Surrogate-model predictions

crystal & space group & system & functional & remark & result \\
\hline
AuCa3Ni8 & No. 147 & (0001) surface plane & ML-RPBE & - & adsorption energy of atomic hydrogen at the GGA-RPBE level -0.53 eV \\
RbSbF6 & R-3 & - & ML-r2SCAN & - & static ε_r 4.85 \\
Ag5Co2Ga4U2 & No. 139 & (001) surface plane & ML-r2SCAN & - & r2SCAN-calculated hydrogen adsorption energy ΔE_H 0.07 eV \\
double-layer Ti2SbTe2 & - & - & ML-r2SCAN+rVV10 & this method failed a lab check & separation work 0.382 J/m2 \\
CuGa3NiPt2Ta5 & No. 5 & - & ML-r2SCAN & - & bulk modulus B 204 GPa \\
BrCs2F6V2 & No. 63 & - & ML-r2SCAN+U & - & bulk modulus B 34.0 GPa \\
F6Mg2Zn & No. 65 & - & ML-r2SCAN+U & - & m_e* 0.54 m_0 \\
AsNa3 & No. 194 & - & ML-r2SCAN & - & static ε_r 13.0 \\
interface of KNbO3 with PbHfO3, pseudomorphic on Y0.5Bi0.5Ga0.75Lu0.25O3(001) & - & - & an ML model of a dielectric-dependent hybrid with spin–orbit coupling & this method failed a lab check & CBO (PbHfO3 relative to KNbO3) 1.10 eV \\
amorphous Hf0.6Pb0.4O2 on GaN & - & - & ML-r2SCAN with hybrid band edges & a learned potential made the glass; this method failed a lab check & conduction band offset (Hf0.6Pb0.4O2 relative to GaN) 0.83 eV \\
Ge2Sb4Se19V11 & No. 156 & - & ML-r2SCAN+D4 & - & shear modulus G 29.4 GPa \\
Cr & No. 139 & dilute Se impurity & ML-r2SCAN & - & dissolution energy from the elemental solute 1.46 eV \\
PdSi on BAs(110) & - & - & ML-r2SCAN & - & specific interface energy γ_i 1.18 J/m2 \\
K(110) on PbF2(111) (fluorite structure) & - & - & ML-r2SCAN+rVV10 with HSE06 band edges & - & Φ_Bn 0.90 eV \\
Rh2Sb2ScTa & No. 31 & rhodium–antimony anti-site defect pair, charge: 0 & ML-r2SCAN+rVV10 & - & site-exchange energy for two neighboring atoms 4.40 eV \\
MnO4Se & No. 62 & - & ML-r2SCAN+U+rVV10 & - & ΔE_f -1.28 eV/atom \\
non-crystalline Al0.55Lu0.26Nb0.1Hf0.09Ox & - & - & ML-r2SCAN & a learned potential made the glass & dielectric constant κ (static) 12.6 \\
B8Ca2Ru7 & No. 84 & - & ML-r2SCAN & - & ΔE_f -0.45 eV/atom \\
PdSb on SiO2 & - & - & ML-r2SCAN & a learned potential made the glass; this method failed a lab check & effective work function of the metal on the dielectric 4.51 eV \\
Mg8Sn & No. 148 & (3-2-12) surface plane & ML-r2SCAN & - & γ_surf 0.63 J/m2 \\
BLaSe3 & No. 33 & temperature: 300 & ML-r2SCAN & - & directionally averaged lattice thermal conductivity κ_l at 300 K for a monoisotopic composition (Peierls–Boltzmann equation, r2SCAN) 1.04 W/m-K \\
Ag3Ga8Mg2 & No. 12 & (111) surface plane & ML-PBEsol & - & work function Φ 4.13 eV \\
Ac2Bi4O11Zn2 & No. 160 & - & ML-r2SCAN & - & ΔE_f -1.93 eV/atom \\
Ge6Hf15In2Te8Zn2 & No. 69 & - & ML-r2SCAN+rVV10 & - & ΔE_f -0.71 eV/atom \\
crystalline Ba3TaC4 on amorphous ZrO2 & - & - & ML-r2SCAN & a learned potential made the glass & unrelaxed work of separation 2.75 J/m2 \\
GeO8ThZr2 & No. 8 & - & ML-r2SCAN & - & bulk modulus B 181 GPa \\
H6KRb2Sc & No. 225 & - & ML-r2SCAN & - & m_e* 0.93 m_0 \\
non-crystalline Hf0.44Al0.27Sc0.15Si0.14Ox & - & - & ML-r2SCAN & a learned potential made the glass & dielectric constant κ (static) 13.8 \\
In3MoPd2 & No. 166 & (10-14) surface plane & ML-r2SCAN & - & work function Φ 4.35 eV \\
Cr2GeLa2Ni3O11 & No. 8 & - & ML-HSE06 & - & predicted VBM–CBM gap 3.77 eV \\
Al2S4Zn & No. 55 & (010) surface plane, from the bulk band edges & ML-r2SCAN+rVV10 & - & ionization potential 6.82 eV \\
HfZrC2 & P4/mmm & (104) surface & an ML model of the study of adsorption in HSE06+D4 (starting from r2SCAN+rVV10's structures) & - & adsorption energy of hydrogen from HSE06 with the D4 dispersion correction -0.70 eV \\